ML-r2SCAN meta-GGA gives orthorhombic Mn5Te8 (space group Amm2) a Debye temperature of 175 K.